Provenance: each value below was estimated by a machine-learned model emulating the named method, and none was calculated or measured. Some random noise has been added.

Applied to B on Ge's site next to Cu on Ge's site in zinc-blende SiGe (F-43m, an ordered alloy), ML-estimated hybrid DFT (HSE06) gives the E_bind (positive if bound) for neutral defects as 0.46 eV.
The predicted dopant segregation energy for a single sulfur atom replacing Ge at the buried interface of Eu (bcc)-covered Ge(001) (remark: an idealized interface), using ML-estimated DFT (r2SCAN), is -5.6 eV.
The ML-estimated hybrid DFT (HSE06) functional places the pairing energy (energy released on pairing) for neutral defects for a vacancy–F defect pair (V(Zn)–F(Se)) in zinc blende ZnSe at 3.0 eV.
The ML-estimated hybrid DFT (HSE06) functional places the binding energy of the complex (neutral defects, energy cost of separating the pair) for the F-Ti pair (F$_{\mathrm{C}}$–Ti$_{\mathrm{Si}}$) in 4H-SiC at 1.73 eV.
For the binding energy (neutral pair relative to its separate neutral parts, positive if bound) of 1L MoTe2 containing an extra lithium atom on the monolayer and silicon at a site normally held by Mo as nearest neighbours, ML-estimated hybrid DFT (HSE06) yields about 1.4 eV.
This section concerns an interface between V3B2 (relaxed from COD 1510850) and Si(111) containing the Sb_Si substitutional defect (remark: an idealized interface), whose energy of segregation (dopant at the optimal interface site minus dopant in the semiconductor) in ML-estimated DFT (r2SCAN) is about -0.89 eV.
In this work, the total binding energy (fully separated minus clustered, neutral charge states throughout) for a vacant site bordered by two Bi and two Ge in substitutional positions in diamond cubic Si (Fd-3m) at the ML-estimated hybrid DFT (HSE06) level is about 4.8 eV.
Based on ML-estimated hybrid DFT (HSE06), the trapping energy (energy released when the neutral cluster binds one more neutral interstitial) for diamond cubic silicon (Fd-3m) containing sodium at an interstitial site attached to a vacancy with one C on neighbouring lattice sites is estimated at 3.2 eV.
The association energy (energy released on pairing) for neutral pair from neutral constituents for C at the O position paired with Br at the O position in C-type Sc2O3, according to ML-estimated hybrid DFT (HSE06), is 4.0 eV.
System: the complex formed by Te substituting for S and a Li interstitial in zinc-blende ZnS (F$\bar{4}$3m); functional: ML-estimated hybrid DFT (HSE06); binding energy (positive if they attract) (between neutral defects): about 0.3 eV.
Applied to Sb on O's site next to interstitial Zn in wurtzite BeO (P63mc), ML-estimated hybrid DFT (HSE06) gives the binding energy E_b for neutral defects (energy released on pairing) as 3.79 eV.
